Task: estimate the ML model of a dielectric-dependent hybrid + SOC result for the CaSnO₃–YGaₓIn₁₋ₓO₃ (x = 0.5) heterointerface, pseudomorphic on PbTiO₃(001) (remark: this method failed a lab check).
Answer: valence band offset ΔEv (positive if lower in YGa₀.₅In₀.₅O₃) -0.73 eV

Task: estimate the ML-r2SCAN result for hexagonal HfNi₂Ga₃ (#191).
Answer: plasma frequency 4.41 eV

Task: estimate the ML-r2SCAN+rVV10 result for the (101) surface of ZnSnSbP (I212121).
Answer: surface energy σ 0.72 J/m²

Task: estimate the ML-r2SCAN+rVV10 result for Li (110)/LaPO₄ (010) (remark: this method failed a lab check).
Answer: work of separation 0.72 J/m²

Task: estimate the ML-r2SCAN with HSE06 band edges result for Yb3Ge5 on O-terminated diamond(001) (remark: this method failed a lab check).
Answer: n-type Schottky barrier 3.79 eV

Task: estimate the ML-HSE06 + SOC result for the In₀.₅Ga₀.₅As₀.₈₇₅Sb₀.₁₂₅–InₓAl₁₋ₓAs (x = 0.4375) heterointerface, pseudomorphic on InAs(001) (remark: this method failed a lab check).
Answer: conduction band offset ΔEc (positive if lower in In₀.₅Ga₀.₅As₀.₈₇₅Sb₀.₁₂₅) 0.60 eV

Task: estimate the ML-r2SCAN+rVV10 with HSE06 band edges result for a Pbcm PbO (100)/R-3 CaPdF₆ (01-12) stack.
Answer: valence band offset ΔEv (positive if lower in CaPdF₆) 3.28 eV

Q: What does ML-r2SCAN give for H dissolved in Ta at 600 K?
A: The GB segregation free energy is -0.61 eV.